Machine-learning estimates, not calculations

With ML-predicted HSE06, we obtain for Ge on Al's site next to W on Al's site in corundum (Al2O3) a defect-pair binding energy for Ge_Al(-1) + W_Al(-1) → Ge_Al–W_Al(-2) of 0.37 eV.

With ML-HSE06, we obtain for a nearest-neighbor pair of Si on the O site and an In_Hf substitution in monoclinic HfO2 a stabilization energy of the pair in In_Hf(-1) + Si_O(+4) → In_Hf–Si_O(+3) of 1.78 eV.